Estimates, from a fitted model

Columns: ML-estimated heat conductivity [W/(m K)]; ML-estimated bulk modulus [GPa]; ML-estimated fusion temperature [kelvin]
tetragonal Hg0.2Ag0.8F [I4/mmm] = 0.71, 54, 697
Mg0.6Zn0.4SiO3 = 4.43, 125, 1613
Cd0.88Be0.12Te = 1.75, 43.5, 1215
Ag2CoSiSe4 = 0.491, 52, 1012
RbPdCl3 = 1.23, 19.1, 699
K3BN2 = 2.46, 33.8, 971
Na3Bi2I6Cl3 = 0.321, 15.9, 693
Er2Yb2Lu2Ir6O21 = 3.37, 202, 1904
HfPIrPb = 9.4, 136, 1709
KGa2AgSe4 = 0.78, 29.6, 1003
BrNiAs = 5.7, 30.5, 904
CuFe0.65Sn1.35S4 = 1.21, 65, 1057
WO (tungsten monoxide) = 25.3, 268, 2202
CrSiSe3 = 1.96, 42.2, 1204
CdSiSb2 = 4.68, 56, 824
monoclinic Ag3SnSb7 [P2_1/m] = 7.7, 53, 706
Nb2PdSe6 = 5.5, 46.6, 1419
LiY0.34Gd0.66Br4 = 0.86, 23.2, 839
Na8HfO6 = 3.55, 62, 1469
Ba7Ce3WO16 = 1.72, 89, 1969
Ba0.9Y0.1Ge2 = 3.19, 41.6, 1296
BaGa2GeO6 = 2.66, 105, 1717
GaSbSe = 2.89, 32.0, 1005
YCoSeS = 2.12, 70, 1515